Predictions of a model fitted to DFT for real and hypothetical materials.

* triclinic CrO₈V₂ [P1̄, triclinic]: ML-HSE high-frequency dielectric constant 4.99
* orthorhombic Ag₃Al₂ClO₄ [Cmc2₁, orthorhombic]: ML-HSE high-frequency dielectric constant 3.77